Estimated by a model fitted to DFT

Pm-3m NdCd(110) on Fm-3m Rh2P(111) / ML-predicted r²SCAN+rVV10 / interface separation energy 2.93 J/m²
rock-salt HoS (100) on top of rhombohedral As (0001) / ML-predicted r²SCAN+rVV10 / interface separation energy 0.91 J/m²
B2 HoMg (100) on top of orthorhombic PtGe (001) / ML-predicted r²SCAN+rVV10 / interface separation energy 3.38 J/m²
I4/mmm TaNi2(112) on P6/mmm YCo5(11-21) / ML-predicted r²SCAN+rVV10 / interface separation energy 5.17 J/m²
cubic LaPt2 (100) on top of fcc Au (100) / ML-predicted r²SCAN+rVV10 / interface separation energy 3.1 J/m²
P63/mmc Hf2S(10-12) on P42/mnm ZnF2(110) / ML-predicted r²SCAN+rVV10 (remark: this method failed a lab check: work of separation) / interface separation energy 2.34 J/m²
orthorhombic YSi (001) on top of TiSi2 (010) (Cmcm) / ML-predicted r²SCAN+rVV10 / interface separation energy 2.17 J/m²
hexagonal Nb2GaC (0001) on top of trigonal Nd2O2S (0001) / ML-predicted r²SCAN+rVV10 (remark: this method failed a lab check: work of separation) / interface separation energy 2.05 J/m²
Cmcm ZrTe5(010) on Cmcm BaZnOS(110) / ML-predicted r²SCAN+rVV10 (remark: this method failed a lab check: work of separation) / interface separation energy 0.42 J/m²
Na (110)/Al2O3 (11−20) (corundum structure) interface / ML-predicted r²SCAN+rVV10 (remark: this method failed a lab check: a work of adhesion's change between two substrates) / work of interfacial separation per unit area 0.88 J/m²
Rh (111)/TiSi (001) (FeB type) interface / ML-predicted r²SCAN+rVV10 (remark: this method has passed no lab check, and failed one on pairs that react) / work of interfacial separation per unit area 4.47 J/m²
cubic CdS (110) on top of rhombohedral SrZrN2 (10-14) / ML-predicted r²SCAN+rVV10 / interface separation energy 0.82 J/m²
B27-TiB (001) on top of tetragonal NbAs (001) / ML-predicted r²SCAN+rVV10 / interface separation energy 4.17 J/m²
hexagonal AuSn (0001) on top of cubic Si (111) / ML-predicted r²SCAN+rVV10 (remark: this method failed a lab check: work of separation) / interface separation energy 2.4 J/m²
β-Zr2N2S (0001) on top of trigonal MgO2H2 (0001) / ML-predicted r²SCAN+rVV10 / interface separation energy 0.64 J/m²
monoclinic HfZrO4 (10-2) [ferroelectric hafnia (210)] on top of rhombohedral CaPtF6 (01-12) / ML-predicted r²SCAN+rVV10 / interface separation energy 1.01 J/m²